Output of a DFT surrogate for known or invented materials (not simulated directly)

orthorhombic Na<sub>2</sub>S<sub>5</sub>(110)/rhombohedral Ba<sub>3</sub>As<sub>2</sub>O<sub>8</sub>(0001); ML-r2SCAN+rVV10 (remark: this method failed a lab check); interfacial work of separation 0.3 J/m^2
P-4m2 InGaP2(112) [zincblende (110)] on Pnna BiTaO4(010); ML-r2SCAN+rVV10 (remark: this method failed a lab check); interfacial work of separation 0.6 J/m^2
tetragonal CoGa<sub>3</sub>(111)/rhombohedral TlSbTe<sub>2</sub>(0001); ML-r2SCAN+rVV10 (remark: this method failed a lab check); interfacial work of separation 0.8 J/m^2
cubic AuZn(110)/cubic MgS(100), fit 2; ML-r2SCAN+rVV10 (remark: this method failed a lab check); interfacial work of separation 0.6 J/m^2
orthorhombic SrSi<sub>6</sub>N<sub>8</sub>(100)/monoclinic Cu<sub>2</sub>SiS<sub>3</sub>(010); ML-r2SCAN+rVV10 (remark: this method failed a lab check); interfacial work of separation 1.6 J/m^2
body-centered cubic Li(110)/tetragonal Sr<sub>4</sub>As<sub>2</sub>O(101), fit 2; ML-r2SCAN+rVV10 (remark: this method failed a lab check); interfacial work of separation 0.8 J/m^2
Fd-3m Ge(110) on Cmcm CaPtO3(110); ML-r2SCAN+rVV10 (remark: this method failed a lab check); interfacial work of separation 2.7 J/m^2
W2C(010)/K2PtCl4(001) stack; ML-r2SCAN+rVV10 (remark: this method failed a lab check); interfacial work of separation 0.9 J/m^2